Output of a DFT surrogate for possibly hypothetical materials (not simulated directly)

crystal, space group, system, method, remark, result
HfIn₄Ga₃ (101̄7), #166, -, ML-r2SCAN, -, workfunction 4.10 eV
Tl₄UTe₄, #12, -, ML-r2SCAN+rVV10, -, effective hole mass 1.81 m_e
Fe₁₂Co₃NiGe₁₆, #69, "Feᵢ migration, path: the easiest", ML-r2SCAN on a learned potential's paths, -, migration energy 0.71 eV
Ge/InₓGa₁₋ₓAs (x = 0.75) on a (001) InP substrate, -, -, ML-HSE06 + spin-orbit coupling, this method failed a lab check, valence band offset (first layer relative to the second layer) 0.56 eV
Ag3Ga4Al2, Immm, (013) surface, ML-r2SCAN, -, workfunction 4.28 eV
MgTa₃C₄ (021), #65, -, ML-r2SCAN, -, surface energy 1.55 J/m2
Rh(001) on LiNbO3(11−20) (lithium niobate structure), -, -, ML-r2SCAN+rVV10, this method failed a lab check, ideal work of separation (W_sep) 1.55 J/m2
ordered ZrSe₀.₂₅S₁.₇₅ (112̄0), #156, -, ML-r2SCAN+rVV10, -, surface energy 0.86 J/m2
ErAl2Si2, P4/nmm, "Al and Si on each other's sites, charge: 0", ML-r2SCAN, -, E_f (close antisite pair) 0.74 eV
Ga₇Ag₂BAs₄O₁₉, #5, temperature: 300, ML-r2SCAN, -, "isotopically pure average lattice thermal conductivity at room temperature (r2SCAN, BTE) 1.52 W/(m·K)"
ordered ZnTe₀.₇₅S₀.₂₅, #215, S_Zn defect, ML-r2SCAN with HSE06 band edges, further charges may be stable, transition level ε(+/0) measured from the VBM 0.16 eV
TaIr on AlGaN₂ (0001̄), -, -, ML-r2SCAN, -, interface energy per unit area 1.48 J/m2
"niobium lanthanum boron oxide glass (La/(Nb+La+B) = 0.16, B/(Nb+La+B) = 0.11)", -, -, ML-r2SCAN, a learned potential made the glass, low-frequency dielectric constant 21.1
TiZrGeO₆, #102, -, ML-r2SCAN+U, -, effective hole mass 1.85 m_e
Tb4V2Ni2Ge4C3, C2, -, ML-r2SCAN, -, ΔEf -0.70 eV/atom
amorphous Co55Nb29Ta10Fe6, -, -, ML-r2SCAN, a learned potential made the glass; the modulus is about 15% above a fully relaxed glass's, elastic modulus 149 GPa